Estimates only: a machine-learned model predicted what each named method would give, and no value below is a calculation or measurement. Some random noise has been added.

Q: What is the ML-predicted DFT-HSE06 binding energy (positive if they attract) (between neutral defects) for H on O's site next to Sc on Zr's site in ZrSiO4 (I41/amd)? A: about 1.4 eV.
For reference, the ML-predicted DFT-HSE06 association energy (neutral pair from neutral constituents, energy cost of separating the pair) for an As substitutional on O adjacent to a Te substitutional on O in α-SnO (No. 129) is -0.18 eV.
Using ML-predicted DFT-HSE06, we find that the binding energy (neutral pair from neutral constituents, > 0 is attractive) for oxygen-site bismuth neighboring ruthenium at an interstitial site in zircon (O4SiZr) is about 4.16 eV.
For reference, the ML-predicted DFT-HSE06 binding energy Eb for neutral defects (energy cost of separating the pair) for Be on Ge's site next to interstitial Pd in rutile GeO2 (P42/mnm) is 5.74 eV.
